# Properties predicted by machine learning for possibly hypothetical materials (not first-principles results)

ML-r2SCAN meta-GGA run on Sc3Ga3Sr [Fd-3m, No. 227] finished: lowest plasmon excitation energy = 13.0 eV
ML-r2SCAN meta-GGA run on Hf4SnSb [Cm, No. 8] finished: lowest plasmon excitation energy = 17.3 eV